Machine-learning estimates, not calculations

formula, case, functional, result
zircon (ZrSiO4), zirconium-site potassium complexed with silicon-site nickel (KZr–NiSi), ML-estimated HSE06 hybrid DFT, "pair binding energy (K_Zr (q = +1) + Ni_Si (q = 0) -> (K_Zr-Ni_Si) (q = +1), isolated defects minus complex) 1.19 eV"
4H-carborundum, carbon-on-silicon antisite defect complexed with silicon-site tin (CSi–SnSi), ML-HSE06 hybrid DFT, "pair binding energy (C_Si (q = 0) + Sn_Si (q = 0) -> (C_Si-Sn_Si) (q = 0), isolated defects minus complex) 0.19 eV"
elemental silicon (Si), substitutional platinum complexed with an interstitial nickel atom (Pt_Si–Ni_i), ML-predicted HSE06 hybrid DFT, "pair binding energy (neutral pair from neutral constituents, isolated defects minus complex) 0.53 eV"
beta-gallia, gallium-site beryllium complexed with gallium-site yttrium (BeGa–YGa), ML-HSE06 hybrid DFT, "pair binding energy (Be_Ga (q = -1) + Y_Ga (q = 0) -> (Be_Ga-Y_Ga) (q = -1), isolated defects minus complex) 0.26 eV"